Machine-learning estimates, not calculations

We ran surrogate HSE06 on a complex of a Mn_Hf substitution and a vacant O site in HfO2 (Pca21) and found that its pair binding energy at total charge -5 is 0.08 eV.

We ran ML-predicted HSE06 on Zn on the Ga site paired with a Cu_i interstitial in wurtzite GaN and found that its pair binding energy for a Fermi level at the conduction band's bottom is 0.84 eV.

We ran surrogate HSE06 on the Li_C substitutional defect and the Ag_C substitutional defect side by side in 3C-SiC (F-43m) and found that its binding energy (positive if they attract) (Ag_C(-1) + Li_C(-1) → Ag_C–Li_C(-2)) is 1.87 eV.